Machine-learning estimates for possibly hypothetical materials (not simulated directly)

an ML model of a dielectric-dependent hybrid with spin–orbit coupling gives an Ag$_{0.5}$K$_{0.5}$TaO$_{3}$/Ba$_{0.5}$Pb$_{0.5}$Hf$_{0.5}$Ti$_{0.5}$O$_{3}$ heterostructure grown on NaNbO$_{3}$(001) (remark: this method failed a lab check) an electron barrier from the first layer into the second of 0.45 eV.